{"compound": "Tl3BiSb2Te6", "space_group": "C2/m", "method": "ML-r2SCAN+rVV10 shifted to the HSE06 gap", "α at 589 nm (direct transitions only) [per μm]": 81.2}